# Machine-learning estimates for materials that may not exist

We ran ML-DD-RSH-CAM on a vacancy on the O sublattice in PaBa3NaO6 [R-3c, no. 167] (remark: further charges may be stable) and found that its transition level above valence band (+1/0) is 5.03 eV.
We ran ML-DFT-HSE06 on Cl replacing O in TcKO4 [I41/a, no. 88] (remark: further charges may be stable) and found that its transition level above valence band (+1/0) is 2.74 eV.
When Br replacing Te in Cs2Te3 [Cmc21, no. 36] is calculated with ML-DD-RSH-CAM (remark: further charges may be stable), the transition level above valence band (+1/0) is 0.74 eV.
When N on the Pb site in Pb2FeC6N6 [P-3, no. 147] is calculated with ML-DFT-HSE06 (remark: further charges may be stable), the transition level above valence band (+1/0) is 1.16 eV.
When a vacancy on the Sb sublattice in Ag3SbCd2O6 [C2/m, no. 12] is calculated with ML-r²SCAN with HSE06 band edges (remark: further charges may be stable), the transition level above valence band (+1/0) is 0.50 eV.
We ran ML-DFT-HSE06 on Si on Ga's site in ZnGa2Te4 [I-4] (remark: further charges may be stable) and found that its transition level above valence band (+1/0) is 1.56 eV.
We ran ML-DD-RSH-CAM on Br replacing O in SrSeO3 [P21/m, no. 11] (remark: further charges may be stable) and found that its transition level above valence band (+1/0) is 3.92 eV.
When N on the In site in ordered Al0.5In7Ga0.5BN9 [P-1, no. 2] is calculated with ML-r²SCAN with HSE06 band edges (remark: further charges may be stable), the transition level above valence band (+1/0) is 1.13 eV.
When Te on the Sn site in ordered Mg0.25Cd0.75Sn0.75Ge0.25Te2 [Cm, no. 8] is calculated with ML-r²SCAN+rVV10 with HSE06 band edges (remark: further charges may be stable), the transition level above valence band (+1/0) is 0.16 eV.
We ran ML-r²SCAN+rVV10 with HSE06 band edges on Zr replacing Pr in AgPrTe2 [P-421m, no. 113] (remark: further charges may be stable; 4f levels left out) and found that its transition level above valence band (+1/0) is 0.85 eV.
When Si replacing Al in AlZnON [Pmc21, no. 26] is calculated with ML-r²SCAN with HSE06 band edges (remark: further charges may be stable), the transition level above valence band (+1/0) is 3.42 eV.
We ran ML-r²SCAN+rVV10 with HSE06 band edges on P vacancy in CdLuPS [R3m] (remark: further charges may be stable) and found that its transition level above valence band (+1/0) is 1.44 eV.
We ran ML-DD-RSH-CAM on interstitial H in TlC6SI5F4 [Cc, no. 9] (remark: further charges may be stable) and found that its transition level above valence band (+1/0) is 1.70 eV.
When a vacancy on the O sublattice in TaRhBa2O6 [I4/m, no. 87] is calculated with ML-DFT-HSE06 (remark: further charges may be stable), the transition level above valence band (+1/0) is 1.53 eV.
We ran ML-r²SCAN+rVV10 with HSE06 band edges on Mn replacing Hf in Hf3Se2S4 [C2/m, no. 12] (remark: further charges may be stable) and found that its transition level above valence band (+1/0) is 0.04 eV.
When a vacancy on the N sublattice in BaGe7N10 [Pc, no. 7] is calculated with ML-r²SCAN with HSE06 band edges (remark: further charges may be stable), the transition level above valence band (+1/0) is 2.35 eV.
We ran ML-DD-RSH-CAM on interstitial Li in NdBrF2 [P21/m, no. 11] (remark: further charges may be stable; 4f levels left out) and found that its transition level above valence band (+1/0) is 6.51 eV.
We ran ML-DFT-HSE06 on Ti on Si's site in SiC [P63mc] (remark: further charges may be stable) and found that its transition level above valence band (+1/0) is 0.01 eV.
When W replacing Pa in PaGaBa2O6 [I4/m, no. 87] is calculated with ML-DFT-HSE06 (remark: further charges may be stable), the transition level above valence band (+1/0) is 3.57 eV.
When La on H's site in C6H9Cl3O3 [P21] is calculated with ML-DD-RSH-CAM (remark: further charges may be stable), the transition level above valence band (+1/0) is 4.70 eV.
When a vacancy on the F sublattice in GaSrF5 [C2/c, no. 15] is calculated with ML-DD-RSH-CAM (remark: further charges may be stable), the transition level above valence band (+1/0) is 8.97 eV.
When Si on Ga's site in GaN [P63mc] is calculated with ML-DFT-r2SCAN (remark: further charges may be stable), the transition level above valence band (+1/0) is 3.14 eV.
We ran ML-r²SCAN with HSE06 band edges on a La self-interstitial in PtMgLa2O6 [P21/c, no. 14] (remark: further charges may be stable) and found that its transition level above valence band (+1/0) is 2.35 eV.
We ran ML-r²SCAN with HSE06 band edges on I replacing S in HfOS [P213, no. 198] (remark: further charges may be stable) and found that its transition level above valence band (+1/0) is 3.81 eV.